Within ML-r2SCAN, BeAl3GeN5 (C222_1, No. 20) is found to have a predicted least direct gap of 4.21 eV.
Within ML-HSE06+D3, Ba4BiSbO (I4mm, No. 107) is found to have a predicted least direct gap of 1.14 eV.